# Approximate values from a learned model for possibly hypothetical materials (not simulated directly)

When Ge8Se7S (space group P-1) is calculated with ML-r2SCAN and r2SCAN+rVV10, the highest polar longitudinal frequency is 287 cm-1.

We ran ML-r2SCAN and HSE06 on K$_{3}$LiZr$_{3}$S$_{8}$ (space group R$\bar{3}$m, rhombohedral) and found that its highest polar longitudinal frequency is 358 cm-1.

We ran ML-r2SCAN and r2SCAN+rVV10 on Ba$_{2}$GeSb$_{2}$ (space group Cmc2$_{1}$, orthorhombic) and found that its highest polar longitudinal frequency is 205 cm-1.

When GaSnSbO6 (space group P42nm) is calculated with ML-r2SCAN and HSE06, the highest polar longitudinal frequency is 783 cm-1.

When RbAl$_{5}$O$_{8}$ (space group C2/m, monoclinic) is calculated with ML-r2SCAN and HSE06, the highest polar longitudinal frequency is 944 cm-1.

We ran ML-r2SCAN+U and HSE06 on MnNiO6Ru2 (space group C2/c) and found that its highest polar longitudinal frequency is 710 cm-1.

When CsSbB$_{2}$O$_{6}$ (space group Cc, monoclinic) is calculated with ML-r2SCAN meta-GGA, the highest polar longitudinal frequency is 1500 cm-1.

When Y$_{2}$PdO$_{5}$ (space group Pnma, orthorhombic) is calculated with ML-r2SCAN+U and HSE06, the highest polar longitudinal frequency is 715 cm-1.

When ScSiSe$_{3}$ (space group P$\bar{3}$1m, trigonal) is calculated with ML-r2SCAN+rVV10 and r2SCAN, the highest polar longitudinal frequency is 496 cm-1.

We ran ML-r2SCAN meta-GGA on Li$_{3}$Ba$_{2}$NbN$_{4}$ (space group C2/c, monoclinic) and found that its highest polar longitudinal frequency is 816 cm-1.

When LiTlF$_{4}$ (space group C2/c, monoclinic) is calculated with ML-r2SCAN meta-GGA, the highest polar longitudinal frequency is 560 cm-1.

We ran ML-r2SCAN meta-GGA on Ca$_{2}$GaBO$_{5}$ (space group Ima2, orthorhombic) and found that its highest polar longitudinal frequency is 1232 cm-1.